Surrogate-model predictions for materials that may not exist

When ordered Cs0.5Rb1.5NF8 (#86) is calculated with ML-r2SCAN meta-GGA, the mean electron mass is 10.7 electron masses.